Machine-learned estimates follow: all values approximate what the named method would give, and none is a calculation or measurement. Some random noise has been added.

The ML-r2SCAN value of the relaxed work of separation for Fe(110) on monoclinic tungsten trioxide-type WO3(001) with 9.2 atoms of N per square nanometre between them (remark: not checked against measurements) is 0.5 J/m2.
For the AgMg(110)/Mg-ended aluminium diboride-type MgB2(0001) boundary decorated with an amount of H equivalent to 3/4 ML (remark: not checked against measurements), the ML-r2SCAN film-substrate work of separation (including relaxation, with the impurity remaining on the surface where it is more stable) is 0.9 J/m2.
Applied to the complex formed when Cr at an interstitial site joins the vacancy-centred Se2V cluster in silicon (remark: all defects neutral), ML-HSE06 gives the interstitial-to-cluster binding energy as about 1.6 eV.
The ML-HSE06 prediction for the pair binding energy of the Na_Si substitutional defect and a single Cr atom replacing N on neighbouring sites in Si2N2O (Cmc21) (remark: all defects neutral) is 7.8 eV.
With the ML-HSE06 functional, the defect-defect binding energy for the W_Ga substitutional defect with Pd on the Ga sublattice as its nearest neighbour in Ga2O3 (C2/m) (remark: all defects neutral) works out to 0.9 eV.
For the nearest-neighbour configuration of Ge occupying one Si site and an interstitial Cr atom in Si (Fd-3m), the ML-HSE06 binding energy (separated minus paired, all defects neutral) is about -0.5 eV.
Using ML-HSE06, we find that the total binding energy (energy released on assembling the neutral cluster from isolated neutral defects) for the dopant-decorated vacancy In3MgV in Ge is about 4.41 eV.
The interfacial segregation energy (energy at the preferred interface site, taking the semiconductor interior as zero) obtained with ML-r2SCAN for Zr at an interstitial site located at the Si(001)/LaC2 boundary (remark: an idealized interface) is about -0.90 eV.
For a layer of Ag(111) on a substrate of Mo5Si3(101) (W5Si3 structure) with 13.5 atoms of N per square nanometre sandwiched between them (remark: not checked against measurements), the relaxed work of separation (impurity left on the energetically preferred surface) expected from ML-r2SCAN is about 0.0 J/m2.
